{"compound": "CCr3Pd", "space_group": "Cmcm", "method": "ML-r²SCAN", "volume [Å³ per atom]": 12.3}